According to ML-DFT-r2SCAN, amorphous La62Si28Al10 oxide (remark: a learned potential made the glass) has an estimated bandgap with tail states of 4.33 eV.
At the ML-r2SCAN+D3 level, non-crystalline Si18Sb47Te6Se29 (remark: a learned potential made the glass) shows an estimated E_gap (excl. tail states) of 1.19 eV.
At the ML-DFT-HSE06 level, non-crystalline Ge10Si8S82 (remark: a learned potential made the glass) shows an estimated E_gap (excl. tail states) of 3.28 eV.
According to ML-DFT-HSE06, non-crystalline Si0.7Al0.24La0.06O1.561N0.193 (remark: a learned potential made the glass) has an estimated bandgap with tail states of 4.92 eV.
At the ML-DFT-r2SCAN level, non-crystalline Si0.62Y0.33Ti0.05O1.159N0.451 (remark: a learned potential made the glass) shows an estimated bandgap with tail states of 2.69 eV.
At the ML-r2SCAN+D3 level, non-crystalline Ga10Ge18As10Te62 (remark: a learned potential made the glass) shows an estimated E_gap (excl. tail states) of 0.99 eV.
According to ML-DFT-HSE06, non-crystalline Si35Se27S38 (remark: a learned potential made the glass) has an estimated E_gap (excl. tail states) of 3.37 eV.
According to ML-DFT-r2SCAN, amorphous Sc63As37 oxynitride with 34% N (remark: a learned potential made the glass) has an estimated bandgap with tail states of 2.82 eV.
At the ML-DFT-HSE06 level, amorphous Si68Sr22Ti6Al4 oxide (remark: a learned potential made the glass) shows an estimated bandgap with tail states of 4.76 eV.
According to ML-DFT-r2SCAN, amorphous Pt57Al31Y12 oxide (remark: a learned potential made the glass) has an estimated bandgap with tail states of 2.83 eV.
According to ML-DFT-HSE06, non-crystalline 87SiO2·13TiO2 (remark: a learned potential made the glass) has an estimated bandgap with tail states of 5.35 eV.
According to ML-DFT-r2SCAN, amorphous Y56La16Mg14Si14 oxide (remark: a learned potential made the glass) has an estimated bandgap with tail states of 4.12 eV.
At the ML-DFT-HSE06 level, non-crystalline Al0.55P0.45O1.567N0.255 (remark: a learned potential made the glass) shows an estimated bandgap with tail states of 4.90 eV.
According to ML-DFT-HSE06, amorphous Al69Sb21Y10 oxide (remark: a learned potential made the glass) has an estimated bandgap with tail states of 4.56 eV.
At the ML-DFT-r2SCAN level, amorphous Si79Al21 oxynitride with 10% N (remark: a learned potential made the glass) shows an estimated bandgap with tail states of 4.27 eV.
According to ML-DFT-r2SCAN, amorphous Sb57Nb43 oxide (remark: a learned potential made the glass) has an estimated bandgap with tail states of 2.80 eV.